Neural-network predictions for possibly hypothetical materials:

With ML-r2SCAN and r2SCAN+rVV10, we obtain for BaCa2Bi2 in P-3m1 a low-frequency dielectric constant of 13.7.
With ML-r2SCAN with HSE06 band edges, we obtain for α-Ga2O3(0001) with a V3Pd overlayer (remark: this method failed a lab check) a Schottky barrier to the conduction band of 0.30 eV.
With ML-DFT (r2SCAN), we obtain for Si(001) with a ZrTe3 overlayer an energy per unit interface area of 0.65 J/m^2.
With ML-DFT (r2SCAN), we obtain for Al3V14InTe6S26 in C2/c a G of 25.3 GPa.
Calculations on La(001) on top of Ga2O3(100) (β-gallia structure) with ML-r2SCAN+rVV10 with HSE06 band edges yield a Schottky barrier to the conduction band of -0.06 eV.
Calculations on YAu2InGa in P4/nmm with ML-DFT (r2SCAN) yield an electron-phonon resistivity at 300 K of 23.1 μΩ cm.
Calculations on single-layer MoSi2N4/TiSe2 with ML-r2SCAN+rVV10 yield a work of separation without relaxation of 0.29 J/m^2.
With ML-DFT (r2SCAN), we obtain for the Hg_Ag + Ag_Hg antisite pair in ZnAgSnHgIr in Pmmn (charge: 0) an energy cost of swapping two nearby atoms of 0.15 eV.
Calculations on amorphous Al42Y31Si27 oxide with ML-DFT (r2SCAN) (remark: a learned potential made the glass) yield a ΔE_f of -3.30 eV/atom.
With ML-r2SCAN with HSE06 band edges, we obtain for PtSi on diamond(110) (remark: this method failed a lab check) a Schottky barrier to the conduction band of 4.41 eV.
With ML-DFT (r2SCAN), we obtain for the (112) Mn2Au13 surface in P-1 an E_vac − E_F of 4.97 eV.
Calculations on Ni(111) on top of B-terminated NbB2(0001) (aluminium diboride type) with ML-r2SCAN+rVV10 (remark: this method failed a lab check) yield an ideal work of separation (W_sep) of 4.50 J/m^2.
Calculations on the (321) ZrPt2Ga4 surface in I4/mmm with ML-DFT (r2SCAN) yield an E_vac − E_F of 4.30 eV.
With ML-DFT (r2SCAN), we obtain for the V_Te^{×} defect in SnZrTeO6 in R3m (Te-rich) an E_f of 5.09 eV.
Calculations on AlN(10-10) with a Ni2P overlayer with ML-r2SCAN with HSE06 band edges (remark: this method failed a lab check) yield a Schottky barrier to the conduction band of 2.58 eV.
Calculations on Cd5PbSb2Si3 in Cc with ML-DFT (r2SCAN) yield an ε_elec from r2SCAN of 20.9.
With ML-HSE06 + spin-orbit coupling, we obtain for InxAl1−xAs (x = 0.1875)/ZnxCd1−xTe (x = 0.9375) grown on In0.375Ga0.625Sb(001) (remark: this method failed a lab check) a ΔE_c (Zn0.9375Cd0.0625Te relative to In0.1875Al0.8125As) of 0.59 eV.
With ML-r2SCAN+rVV10, we obtain for the (010) Mg2SbN3 surface in Cmc2_1 a surface energy of 1.75 J/m^2.
With ML-r2SCAN+U, we obtain for Mg10Mn9Ni7O26 in P-1 a compression modulus of 173 GPa.
With ML-hybrid DFT (HSE06), we obtain for the (111) Na2CaV4O12 surface in P4/nbm (from the bulk band edges) an ionization potential of 8.58 eV.
Calculations on CaGdAl4 in F-43m with ML-DFT (r2SCAN) yield an E_form of -0.45 eV/atom.
With an ML model of a dielectric-dependent hybrid + spin-orbit coupling, we obtain for YLuO3/BaSn0.25Ti0.75O3 on Ba0.5Sr0.5ZrO3(001) (remark: this method failed a lab check) a ΔE_c (BaSn0.25Ti0.75O3 relative to YLuO3) of -3.11 eV.
With ML-DFT (r2SCAN), we obtain for the (411) Si2CO6 surface in I4_1/amd a surface energy of 0.89 J/m^2.
Calculations on Al and Si on each other's sites in Pt2Al3Si in Fd-3m (charge: 0) with ML-DFT (r2SCAN) yield an energy cost of swapping two nearby atoms of 0.54 eV.